Machine-learning estimates, not calculations

Within ML-r2SCAN, Pd in interstitial configuration [0] in cuprite Cu2O is found to have a migration barrier of 0.64 eV.
Within ML-predicted HSE06, the +3 state of mobile interstitial In in CdTe (space group F-43m) (zinc-blende) is found to have a migration barrier of 0.99 eV.
Within surrogate r2SCAN, the interstitial C atom in the 0 charge state in SnO2 (rutile) is found to have a migration barrier of 1.81 eV.
Interstitial vanadium diffusion in zinc telluride (ZnTe) (space group F-43m) (zinc-blende, doubly positive) was studied in ML-DFT-r2SCAN, where its migration barrier equals 1.24 eV.
The Ti_Si-V_Si pair in the +2 charge state in SiC (space group F-43m) (3C) was studied in ML-HSE06, where its migration barrier equals 5.15 eV.
Sc_i carrying total charge +1 in LaAlO3 (rhombohedral) was studied in surrogate r2SCAN, where its long-range migration barrier equals 1.42 eV.
W in interstitial configuration, q = 0 in zinc-blende GaAs was studied in ML-r2SCAN, where its energy barrier for diffusion (excluding formation) equals 1.19 eV.
K_int, q = +1 in BN (space group F-43m) (zinc-blende) was studied in ML-predicted r2SCAN, where its migration enthalpy equals 1.68 eV.
Within ML-r2SCAN, the Mn_Ga-V_Ga pair in charge state -4 in zinc-blende GaP is found to have a migration barrier of 2.01 eV.
Si(i) carrying total charge +2 in Al2O3 (space group C2/m) (θ-phase) was studied in ML-predicted r2SCAN, where its activation energy for migration equals 0.94 eV.
Sb atom at an interstitial site carrying total charge +3 in fluorite CaF2 was studied in ML-estimated HSE06, where its migration enthalpy equals 2.11 eV.
Within ML-r2SCAN, vacancy-mediated hafnium diffusion in ZnSe (space group F-43m) (zinc-blende, on Zn's site, paired with a vacancy of Zn, charge -1) is found to have a migration barrier of 1.65 eV.
Within ML-r2SCAN, P_i in the -1 charge state in zinc-blende GaSb is found to have a diffusion barrier of 0.84 eV.
Within ML-r2SCAN, vanadium migration by the interstitial mechanism in ZrO2 (space group P21/c) (monoclinic, charge 0) is found to have a migration barrier of 2.64 eV.
Be on interstitial sites [0] in rock-salt MgO was studied in ML-estimated r2SCAN, where its kinetic barrier to long-range diffusion equals 1.72 eV.
Fluorine migration by the interstitial mechanism in Sc2O3 (space group Ia-3) (bixbyite, charge -1) was studied in surrogate r2SCAN, where its hopping barrier for long-range diffusion equals 1.52 eV.